Estimates from a network trained on simulations for possibly hypothetical materials (not simulated directly):

formula  symmetry  system  theory  remark  result
Mg₃Rh₂AuIn₃  P-62m, no. 189  -  ML-DFT-r2SCAN  -  ħω_p 4.74 eV
(116) Mo₂Re surface  I4/mmm, no. 139  -  ML-DFT (LDA)  -  specific surface energy 3.56 J/m²
(011) ordered ScSb₀.₂As₀.₈ surface  Immm, no. 71  -  ML-r2SCAN+rVV10  -  WF 4.12 eV
ZrSc₂As₄O₁₁  C2, no. 5  -  ML-DFT-HSE06  -  low-frequency dielectric constant 9.9
YAlO₃(110) [Pnma] deposited on AlN(11-20) [P6₃mc]  -  -  ML-r2SCAN+rVV10  this method failed a lab check  work of separation per unit area 2.25 J/m²
BaThTe4  C2/m  (010) surface  ML-DFT-r2SCAN  -  specific surface energy 0.33 J/m²
K5As3O10  P212121  -  ML-r2SCAN+rVV10  -  directionally averaged lattice thermal conductivity κ_l at 300 K for a monoisotopic composition (Peierls–Boltzmann equation, r2SCAN) 0.61 W/(m K)
amorphous silicon aluminum oxynitride (Al/(Si+Al) = 0.17, N/(N+O) = 0.4)  -  -  an ML model of a learned potential  -  density (d) 2.68 g/cm^3
ZnMnIn₄O₈  Fmm2, no. 42  -  ML-r2SCAN+rVV10  -  valence-band hole effective mass 5.9 m_e
ZrInMo  Imma, no. 74  -  ML-DFT-r2SCAN  -  estimated band-gap energy 0.00 eV
ordered Ti₃Ga₀.₂₅Al₀.₇₅  Pmmm, no. 47  -  ML-DFT-r2SCAN  -  shear modulus μ 62 GPa
Sb(0001) on NiSi(210) (MnP structure)  -  -  ML-r2SCAN+rVV10  this method failed a lab check  interface separation energy 1.09 J/m²
AlMgO(SbO4)  P-1  at 300 K  ML-DFT-r2SCAN  -  κ_lat without phonon-isotope scattering 9.4 W/(m K)
Ti₁₄Ir₂O₃F₈  P4₂/mmc, no. 131  -  ML-DFT-HSE06  -  estimated band-gap energy 0.00 eV
a-Bi₀.₇₈W₀.₂₂O₁.₈₃  -  -  ML-r2SCAN+rVV10  a learned potential made the glass  formation energy per atom (E_form) -1.62 eV/atom
Zn₄Y₃MoP₁₆O₄₈  P1, no. 1  -  ML-DFT-r2SCAN  -  bulk modulus 50.5 GPa
a-Te₀.₈₂Ge₀.₁₈  -  -  an ML model of a learned potential  -  density (d) 5.43 g/cm^3
Ga₅Tl₉  P-62m, no. 189  -  ML-DFT-r2SCAN  -  enthalpy of formation 0.09 eV/atom
amorphous Y0.6Ta0.4O1.9 on Ge  -  -  ML-r2SCAN with hybrid band edges  a learned potential made the glass; this method failed a lab check  conduction band offset (CBO, Y₀.₆Ta₀.₄O₁.₉ relative to Ge) 2.36 eV
NbVSe₆  P2₁/m, no. 11  -  ML-r2SCAN+rVV10  -  ħω_p 1.63 eV
ZrRhP  P21/m  -  ML-DFT-r2SCAN  -  enthalpy of formation -1.33 eV/atom
ordered CaSe₀.₇₅S₀.₂₅  R3m, no. 160  -  ML-r2SCAN+rVV10  -  directionally averaged lattice thermal conductivity κ_l at 300 K for a monoisotopic composition (Peierls–Boltzmann equation, r2SCAN) 4.3 W/(m K)
Ag(111)/YAlO₃(010) stack  -  -  ML-r2SCAN+rVV10  this method failed a lab check  interface separation energy 1.40 J/m²
InGaAs (In fraction 0.0625)/InAlP (In fraction 0.75) heterostructure, (001) orientation, at the in-plane lattice constant of GaAs  -  -  ML-HSE06 + spin-orbit coupling  this method failed a lab check  conduction band offset ΔE_c (positive if lower in In₀.₀₆₂₅Ga₀.₉₃₇₅As) 0.29 eV